Estimated by a model fitted to DFT

Q: What does ML-predicted r2SCAN give for diffusion of carbon-site rhenium via carbon vacancies in silicon carbide (P6$_{3}$mc, #186) (4H, net charge 0)?
A: The migration barrier is 4.35 eV.

Task: estimate the ML-predicted r2SCAN result for diffusion of germanium-site magnesium via germanium vacancies in germanium (singly negative).
Answer: migration barrier 1.26 eV

Task: estimate the estimated r2SCAN result for interstitial antimony diffusion in calcium fluoride (Fm$\bar{3}$m, #225) (fluorite-type, singly positive).
Answer: migration barrier 1.15 eV

Q: What does estimated r2SCAN give for interstitial sodium diffusion in yttrium oxyfluoride (R$\bar{3}$m, #166) (rhombohedral, singly positive)?
A: The migration barrier is 1.89 eV.

Task: estimate the ML-estimated r2SCAN result for diffusion of platinum-site tin via platinum vacancies in platinum.
Answer: migration barrier 1.44 eV

Task: estimate the ML-predicted r2SCAN result for interstitial boron diffusion in yttrium fluoride (Pnma, #62) (orthorhombic, triply positive).
Answer: migration barrier 1.04 eV